ML estimates for possibly hypothetical materials (not calculations)

YMo$_2$Ga$_2$ [I4/mmm]; ML-r2SCAN; Drude plasma frequency 4.25 eV
junction between ZnMgS (Zn content 93.75%) and GaPSb (Sb content 6.25%), pseudomorphic on Hg$_{0.125}$Zn$_{0.875}$S(001); ML-HSE06 with spin–orbit coupling (remark: this method failed a lab check); valence-band offset (Zn$_{0.9375}$Mg$_{0.0625}$S minus GaP$_{0.9375}$Sb$_{0.0625}$) -1.38 eV